| formula | symmetry | system | method | E_sol relative to the pure solute element [eV] |
|---|---|---|---|---|
| body-centered tetragonal In | - | isolated Sc solute atom | ML-r2SCAN | -0.90 |
| Au | - | isolated P solute atom | ML-r2SCAN | 1.44 |
| Ti | #194 | isolated Ga solute atom | ML-r2SCAN | -1.15 |
| Pd | - | isolated La solute atom | ML-r2SCAN | -2.61 |
| Sn | #141 | isolated Pt solute atom | ML-r2SCAN | -0.53 |
| Al | - | isolated Si solute atom | ML-r2SCAN | 0.66 |
| Ag | - | isolated Se solute atom | ML-r2SCAN | 0.14 |
| C | #194 | isolated Ag solute atom | ML-r2SCAN+rVV10 | 7.61 |
| Ge | Fm-3m | dilute Ru solute | ML-r2SCAN | 0.54 |
| Sb | #166 | isolated Sn solute atom | ML-r2SCAN+rVV10 | 0.05 |